Machine-learning estimates, not calculations

With ML-estimated r²SCAN+rVV10, we obtain for P63/mmc Be(10-11) on P63/mcm Zr5Si3(10-10) a work per unit area to separate the interface into two free surfaces of 3.45 J m-2.